Properties predicted by machine learning:

1. rhombohedral BaPo2O2(BO3)2 (space group R-3m): ML-r2SCAN+rVV10 (remark: without LO-TO splitting) highest-frequency Γ mode without LO–TO splitting 1263 cm-1
2. monoclinic PdSe (space group Pm): ML-HSE estimated bandgap 0.00 eV
3. K3CrV2O8 (space group P-3m1): ML-r²SCAN (remark: without LO-TO splitting) highest-frequency Γ mode without LO–TO splitting 969 cm-1
4. tetragonal Ta3W2Pd (space group P4/mmm): ML-r²SCAN plasma energy 4.61 eV
5. MgAu on 6H-SiC(000-1): ML-r2SCAN with HSE06 band edges (remark: this method failed a lab check) n-type SBH 1.76 eV
6. tetragonal BaGd2PtO5 (space group P4/mbm), Gd_Pt: ML-r2SCAN with HSE06 band edges (remark: further charges may be stable) donor level (+/0) above Ev 2.77 eV
7. InxGa1−xAs (x = 0.9375)–In0.0625Al0.0625Ga0.875As heterointerface on a (001) In0.125Ga0.875As substrate: ML-HSE06 + spin-orbit coupling (remark: this method failed a lab check) hole barrier from In0.9375Ga0.0625As into In0.0625Al0.0625Ga0.875As 0.30 eV
8. boron-carbon-hydrogen glass (28 at.% B, 39 at.% C and 33 at.% H, 3.372 g/cc): ML-r2SCAN+rVV10 (remark: a learned potential made the glass) formation energy per atom (E_form) 0.34 eV per atom
9. rhombohedral CsK2Ba2AgP4Pb3 (space group R-3m): ML-r2SCAN+rVV10 B0 29.3 GPa
10. film of a-In0.6Ta0.4O1.9 on 1L-WSe2: ML-r2SCAN with hybrid band edges (remark: a learned potential made the glass; this method failed a lab check) conduction band discontinuity (barrier for electrons) -0.47 eV
11. amorphous Si70Al25Ba5 oxide: ML-r2SCAN+rVV10 (remark: a learned potential made the glass) formation energy per atom (E_form) -3.04 eV per atom
12. orthorhombic Na4PdTe2Br2 (space group Cmmm), (100) surface plane: ML-r2SCAN+rVV10 ionization potential (IP) 4.37 eV